Surrogate-model predictions

Crystal & Method & Remark & Interfacial work of separation [J/m^2] \\
\hline
SrAg$_{5}$(0001) [P6/mmm]/Ir(111) [Fm-3m] junction & ML-predicted r²SCAN+rVV10 & - & 3.16 \\
GeTe(111) [Fm-3m]/BeO(11-20) [P6$_{3}$mc] junction & ML-predicted r²SCAN+rVV10 & - & 0.3 \\
InSe(0001) [R3m]/TlBiTe$_{2}$(0001) [R-3m] junction & ML-predicted r²SCAN+rVV10 & - & 0.21 \\
YSi$_{2}$(11-20) [P6/mmm]/Ru$_{2}$Si(100) [Pnma] junction & ML-predicted r²SCAN+rVV10 & - & 4.67 \\
TaAs$_{2}$(20-1) [C2/m]/LiI(100) [Fm-3m] junction & ML-predicted r²SCAN+rVV10 & this method failed a lab check: work of separation & 0.31 \\
Sn(101) [I4$_{1}$/amd]/SrSi$_{6}$N$_{8}$(110) [Imm2] junction & ML-predicted r²SCAN+rVV10 & this method failed a lab check: work of separation & 1.57 \\
Mo$_{2}$C(101) [Pbcn]/Hf$_{2}$S(10-10) [P6$_{3}$/mmc] junction & ML-predicted r²SCAN+rVV10 & - & 3.59 \\
Pd(111) on MgWO4(−111) (wolframite structure) & ML-predicted r²SCAN+rVV10 & this method failed a lab check: a work of adhesion's change between two substrates & 0.96 \\
Pt$_{2}$Si$_{3}$(0001) [P6$_{3}$/mmc]/Nb(111) [Im-3m] junction & ML-predicted r²SCAN+rVV10 & - & 4.33 \\
RuAl(110) on a Pt-ended PtCoO$_{2}$(0001) (delafossite type) substrate & ML-predicted r²SCAN+rVV10 & this method has passed no lab check, and failed one on pairs that react & 5.67 \\
YbPd(111) [Pm-3m]/MgV$_{2}$O$_{6}$(001) [C2/m] junction & ML-predicted r²SCAN+rVV10 & this method failed a lab check: work of separation & 1.76 \\
VB$_{2}$(10-11) [P6/mmm]/BeO(10-10) [P6$_{3}$mc] junction & ML-predicted r²SCAN+rVV10 & this method failed a lab check: work of separation & 0.78 \\
P4/mmm Ba2Nb5O9(001) on Cmcm HfSi2(010) & ML-predicted r²SCAN+rVV10 & - & 1.93 \\